The (101) surface of Be3Nb7Cr3Fe3N18 (space group P-421m) was studied in ML-r²SCAN, where its vacuum work function equals 4.3 eV.

a-TaPSeS (atomic ratio Ta:P:Se:S = 30:15:36:19) was studied in ML-r2SCAN+rVV10 (remark: a learned potential made the glass), where its Young's modulus equals 48 GPa.